None of the values below was calculated or measured; each is a machine-learned estimate of what the named method would yield. Some random noise has been added.

Here the pairing energy (neutral pair from neutral constituents, positive = bound) for a substitutional Sc atom neighboring the Au interstitial in Si (silicon) is given by ML-predicted HSE06 as 2.5 eV.
In the case of the dopant-decorated vacancy Ga2TeV in Si (remark: all defects neutral), the overall binding energy from ML-predicted HSE06 is 6.0 eV.
ML-predicted HSE06 | the vacancy-centred As3V cluster in silicon with one S atom in an interstitial position attached | interstitial binding energy (relative to the existing neutral cluster and a distant neutral interstitial, positive if bound) | about 2.3 eV
Note that the ML-predicted HSE06 incremental interstitial binding energy for the defect in Ge (germanium) made by adding an extra B atom between lattice sites to a dopant-vacancy complex of composition Sn4V (remark: all defects neutral) is 4.38 eV.
The predicted binding energy (positive = bound) for neutral defects for N_Ge–B_i in zinc-blende SiGe (F-43m, ordered alloy phase), using ML-predicted HSE06, is 4.2 eV.
Result for the V$_{\mathrm{Ge}}$-O$_{\mathrm{Ge}}$ complex in zinc-blende SiGe (F$\bar{4}$3m, cubic, atomically ordered alloy), ML-predicted HSE06 level, binding energy (neutral pair from neutral constituents, positive if bound): 1.77 eV.
Modelling the defect in diamond-cubic Ge (Fd3̄m) made by adding a single Ta interstitial to a dopant-vacancy complex of composition Zn3V with ML-predicted HSE06, one finds that the capture energy (drop in energy on adding one neutral interstitial to the neutral cluster) is 2.1 eV.
With the ML-predicted HSE06 functional, the binding energy of the complex for neutral pair from neutral constituents (positive = bound) for Nb on Ge's site next to interstitial Ta in diamond-cubic Ge (Fd-3m) works out to 1.63 eV.
